Pa2Mn3Ge4 (P4/nmm) / ML-r²SCAN / D(E_F): 0.68 per eV per atom
ordered BaTe0.2S0.8 (I4) / ML-r2SCAN+rVV10 and r2SCAN / polaron mass for holes: 1.50 mₑ